{"formula": "LiBTeO₅", "sg": "#9", "xc": "ML-r2SCAN", "estimated minimum vertical band gap in the presence of SOC [eV]": 2.93}
{"formula": "LaScAu₂Ga₂", "sg": "#164", "xc": "ML-r2SCAN", "−Re(ε)/Im(ε) at a wavelength of 633 nm": 0.03}
{"formula": "a-Ta₁₆.₅Ge₉.₂Ti₄.₉O₆₉.₄", "xc": "ML-r2SCAN+rVV10", "remark": "a learned potential made the glass", "average bond length d_avg [Å]": 1.893}
{"formula": "CuIrF₅", "sg": "#15", "xc": "ML-r2SCAN and HSE06", "birefringence δ": 0.407}
{"formula": "Ba₈AsP₇Se₁₆F₈", "sg": "#2", "xc": "ML-r2SCAN+rVV10", "C33 [GPa]": 51}
{"formula": "ScFe₃B", "sg": "#74", "xc": "ML-r2SCAN", "minimum unscreened plasma frequency [eV]": 2.71}
{"formula": "Nb5Ag3F26", "sg": "P2/c", "xc": "ML-r2SCAN shifted to the HSE06 gap", "direct absorption onset at α = 10 μm⁻¹ [eV]": 4.02}
{"formula": "Sr₆Li₃Y₉Ge₆N₂₂", "sg": "#5", "xc": "ML-r2SCAN shifted to the HSE06 gap", "estimated energy difference ΔE (absorption onset minus band gap) [eV]": 0.286}
{"formula": "Ni₁₁S₂₄", "sg": "#10", "xc": "ML-r2SCAN", "v_l [km s⁻¹]": 5.84}
{"formula": "Mg₃Ga₂Pt", "sg": "#164", "xc": "ML-r2SCAN", "minimum principal-axis bare plasma energy ħω_p,min [eV]": 6.33}
{"formula": "Co2Ni6Ir4Rh3", "sg": "Cmcm", "xc": "ML-r2SCAN", "ε_2^inter(3 eV)": 16.6}
{"formula": "Fe₆Zn₂Si", "sg": "#225", "xc": "ML-r2SCAN", "reflectance at 550 nm [%]": 56.3}